Learned estimates of DFT results for possibly hypothetical materials

Q: What does ML-r²SCAN give for MoHo₄Au₄ (space group I4/mmm, #139)?
A: The absorption of a small sphere in water (400 to 700 nm) is 19 μm²/μm³.

Task: estimate the ML-r²SCAN result for LaMgPdSi₂ (space group I4̄m2, #119).
Answer: unscreened plasma energy of free electrons 3.9 eV

Q: What does ML-HSE06 give for ordered Cs₀.₂₅K₀.₅Na₀.₂₅Sn (space group Pnma, #62)?
A: The estimated least direct gap is 1.3 eV.

Task: estimate the ML-r2SCAN+rVV10 result for Tm3Sn3Bi2Se4 (space group P-3m1).
Answer: rms Fermi velocity 6.9 ×10⁵ m/s